Properties predicted by machine learning (not first-principles results):

Zr9Pt2C8 (space group R-3m), (0001) surface by ML-r²SCAN -> adsorption energy of F by r2SCAN -0.04 eV
ordered La2Sn0.5Ge0.5 (space group P2_1/m), (010) facet by an ML model of the study of adsorption in HSE06+D4 (starting from r2SCAN's structures) -> adsorption energy of O by HSE06+D4 -3.50 eV
Ta8Pt2C7 (space group R-3m), (0001) facet by ML-r²SCAN -> adsorption energy of F by r2SCAN 0.09 eV
Er2Co3Y (space group R-3m), (10-14) facet by an ML model of the study of adsorption in HSE06+D4 (starting from r2SCAN's structures) -> adsorption energy of H by HSE06+D4 -1.06 eV